Estimates, from a fitted model

Columns: ML-estimated forbidden gap [electron-volts]; ML-estimated Debye temperature θ_D [kelvin]; ML-estimated coefficient of thermal conductivity [W/(m K)]
Rb3Sb2F9 | 5.1 195 0.8
Zn0.95Ni0.05O | 3.3 422 18
Zn0.9La0.1Hg3Se2Cl4 | 2.3 141 0.38
RbZnSbSe3 | 1.8 160 0.66
Ba2Y0.98La0.02BiS5 | 1.9 240 0.68
I2O7 | 3.1 275 5.6
Ce2ZnS4 | 2.3 280 1.6
GaP0.96As0.04 | 2.2 439 42
K1.2Rb0.8PdC2 | 2.7 214 2.6
Cs3.6Rb0.4PbBr6 | 3.8 109 0.28
Tl2TiRb2Sb4 | 0.64 131 0.75
K2.92Rb0.08Sb | 1.1 175 1.0
Mg2RbBBr2O3 | 6.6 243 2.2
GeS1.88Se0.12 | 3.1 230 2.8
KCo0.2Zn0.8F3 (space group No. 221) | 5.3 413 2.7
Yb2MgTeIrO8 | 1.7 358 2.6
Mn0.28In2.72O4 | 2.8 399 6.7
SnLa2MgS6 | 1.8 297 1.2
SnBr | 1.5 143 0.9
MnK2H9 | 3.5 347 2.3
Ca3PAs | 1.6 357 2.4
Li3Si3Bi3H2O13 | 4.0 386 1.5
Ag8Ge2PdS9 | 1.6 181 0.29
Cd5BaSe6 | 1.9 183 1.0